Fr3LaBiF9 (P-3m1) by ML-r²SCAN+rVV10 and r²SCAN -> summed IR intensity ΣI_IR 3823 km/mol